Output of a DFT surrogate for known or invented materials (not calculations)

Compound & Symmetry & Theory & Bulk modulus K [GPa] \\
\hline
Ca6Mg9Zn4Ge14Rh7 & P-4m2 & ML-DFT (r2SCAN) & 82 \\
intermetallic Y$_{4}$RuIr$_{3}$ & P4/mmm, No. 123 & ML-r²SCAN+rVV10 & 140 \\
Sr$_{2}$Ti$_{7}$Pb$_{12}$O$_{28}$ (strontium titanium lead oxide) & Amm2, No. 38 & ML-DFT (r2SCAN) & 60 \\
LiCa2(CN2)Cl3 & Fd-3m & ML-DFT (r2SCAN) & 47.5 \\
SrNi2Sn & R-3m & ML-DFT (r2SCAN) & 68 \\
Ni$_{8}$Cu$_{3}$ZnAl$_{2}$Ge$_{5}$ & P1, No. 1 & ML-DFT (r2SCAN) & 163 \\
Bi$_{2}$C$_{3}$PdPt$_{2}$Al & Amm2, No. 38 & ML-DFT (r2SCAN) & 114 \\
Rb$_{5}$Mo$_{4}$AsO$_{16}$ & P$\bar{1}$, No. 2 & ML-DFT (r2SCAN) & 24.4 \\